Machine-learning estimates, not calculations

| Formula | Symmetry | System | Method | Migration barrier [eV] |
|---|---|---|---|---|
| zinc blende AlAs | F-43m, #216 | Ge hopping between interstitial positions, net charge +4 | ML-estimated DFT (r2SCAN) | 1.86 |
| zinc blende GaSb | F-43m, #216 | C hopping between interstitial positions, doubly positive | surrogate hybrid DFT (HSE06) | 0.84 |
| ZnTe | F-43m | Ti migration by the interstitial mechanism, zinc-blende, charge +4 | ML-estimated DFT (r2SCAN) | 1.54 |
| fluorite-type CaF2 | Fm-3m, #225 | vanadium hopping between interstitial positions, doubly positive | ML-DFT (r2SCAN) | 2.27 |